| crystal | space group | system | method | remark | donor level (+/0) above Ev [eV] |
|---|---|---|---|---|---|
| As4CdGeIn2 | I-42m | magnesium dopant on an indium site (Mg_In) | ML-DD-RSH-CAM | further charges may be stable | 0.01 |
| AgAsIn2S2 | I-4m2 | tin dopant on an indium site (Sn_In) | ML-r2SCAN+rVV10 with HSE06 band edges | further charges may be stable | 0.76 |